These calculated values have been blurred a little, so none is exact

We ran approximate HSE06 on interstitial O paired with interstitial O in InGaZnO4 (P2/m) (an ordered alloy) (remark: O_i–O_i(-4) may not be converged; at or just beyond a band edge in HSE06) and found that its -2/-4 thermodynamic level (from VBM) is 2.9 eV. We ran approximate HSE06 on Nb on the Hf sublattice with one Mg atom in place of a host Hf atom as its nearest neighbour in baddeleyite-type HfO2 and found that its transition level above valence band (-2/-3) is 4.73 eV. When a nearest-neighbor pair of a Cu_i interstitial and C at an O site in α-Al2O3 is calculated with approximate HSE06 (remark: C_O–Cu_i(+5) can rearrange into a lower defect; C_O–Cu_i(+5) may not be converged; C_O–Cu_i(+4) may not be converged; the host may rearrange around C_O–Cu_i(+5); a level of C_O–Cu_i may be missing), the transition level for +5/+4 relative to the VBM is 1.24 eV. We ran approximate HSE06 on interstitial K in α-quartz SiO2 (remark: the host may rearrange around K_i(-1)) and found that its ε(+1/-1) − E_V is 6.67 eV. When the nearest-neighbour pair of a vacant Ca site and one La atom in place of a host Ca atom in CaF2 (Fm-3m) is calculated with approximate HSE06 (remark: at or just beyond a band edge in HSE06), the transition level above valence band (-1/-2) is 9.39 eV. When the N-on-As substitution in the first coordination shell of Ga substituting for As in zinc-blende GaAs (F-43m) is calculated with approximate HSE06, the +1/0 charge-state transition energy above the VBM is -0.2 eV. When Be on Ga's site next to N on O's site in β-Ga2O3 is calculated with approximate HSE06 (remark: Be_Ga–N_O(+1) is lower with its parts further apart), the ε(+1/-1) − E_V is 2.02 eV. We ran approximate HSE06 on the V_O defect adjacent to Mg at a site normally held by Sc in cubic Sc2O3 (Ia-3) (remark: at or just beyond a band edge in HSE06) and found that its ε(-1/-2) referenced to the valence band edge is 5.77 eV. We ran approximate HSE06 on the 1NN complex of one Mg atom in place of a host B atom with the C_N substitutional defect in hexagonal BN (remark: C_N–Mg_B(-1) has rearranged away from the named sites) and found that its transition level for 0/-1 relative to the VBM is 2.06 eV. When In on Ge's site next to a vacancy of Ge in diamond-cubic Ge is calculated with approximate HSE06, the 0/-1 level relative to the VBM is 0.28 eV. We ran approximate HSE06 on the nearest-neighbour configuration of Ca substituting for Y and substitutional Si on the Y site in bixbyite Y2O3 and found that its position of the +1/0 level above the VBM is 1.09 eV. When a N_i interstitial beside substitutional As on the Si sublattice in 4H-SiC is calculated with approximate HSE06, the energy of the +2/+1 transition above the valence band top is 0.56 eV.